Machine-learning estimates, not calculations

| formula | functional | remark | result |
|---|---|---|---|
| AlSb(110) (F4̄3m) with a CuAl(112̄) (C2/m) overlayer | surrogate r2SCAN+rVV10 | this method failed a lab check: work of separation | work of interfacial separation 1.64 J m-2 |
| P21/m HfSe3(001) on P2/c Lu2WO6(001) | surrogate r2SCAN+rVV10 | - | work of interfacial separation 0.51 J m-2 |
| LiF(110) with a TiAl(101) overlayer | surrogate r2SCAN+rVV10 | this method failed a lab check: a work of adhesion's change between two substrates | work of separation (WoS) 0.72 J m-2 |
| Cu(111) (Fm3̄m) with a V₃Si(110) (Pm3̄n) overlayer | surrogate r2SCAN+rVV10 | - | work of interfacial separation 3.89 J m-2 |
| TmNiSb(110) (F4̄3m) with a Hf₃Ge₂(110) (P4/mbm) overlayer | surrogate r2SCAN+rVV10 | this method failed a lab check: work of separation | work of interfacial separation 2.86 J m-2 |
| CaSO₄(010) (Cmcm) with a Ba₂HfS₄(001) (I4/mmm) overlayer | surrogate r2SCAN+rVV10 | - | work of interfacial separation 0.63 J m-2 |
| TaN(101̄0) (P6̄m2) with a ZrS(001) (P4/nmm) overlayer | surrogate r2SCAN+rVV10 | - | work of interfacial separation 1.67 J m-2 |
| Al(100) (Fm3̄m) with a CuSe₂(010) (Pnnm) overlayer | surrogate r2SCAN+rVV10 | - | work of interfacial separation 1.56 J m-2 |
| FeRh(110) (Pm3̄m) with a Ti₈C₅(011̄5) (R3̄m) overlayer | surrogate r2SCAN+rVV10 | - | work of interfacial separation 3.52 J m-2 |
| MoTe₂(0001) (P6₃/mmc) with a BiPO₄(101̄0) (P3₁21) overlayer | surrogate r2SCAN+rVV10 | - | work of interfacial separation 0.18 J m-2 |
| La₂O₃(0001) (P3̄m1) with a LaSn₃(110) (Pm3̄m) overlayer | surrogate r2SCAN+rVV10 | this method failed a lab check: work of separation | work of interfacial separation 1 J m-2 |
| Fm-3m YH2(111) on Pnnm FeSe2(010) | surrogate r2SCAN+rVV10 | this method failed a lab check: work of separation | work of interfacial separation 1.57 J m-2 |